Values estimated by a neural network for known or invented materials:

monoclinic C₆H₁₂CaO₁₂Zn in C2/c; ML-r2SCAN + spin-orbit coupling; r2SCAN gap with the coupling: 4.90 eV
monoclinic C5 Ca4 Cu1 Pd2 in C2/m; ML-r²SCAN; Young's modulus: 80 GPa
hexagonal Rb1 Se4 Tl1 Y2 in P6̄m2; ML-r2SCAN+rVV10 shifted to the HSE06 gap; estimated onset above band gap: 0.933 eV
Ba3GeO5 in P-43m, at 300 K; ML-r2SCAN+U; isochoric heat capacity: 1.87 MJ/(m³ K)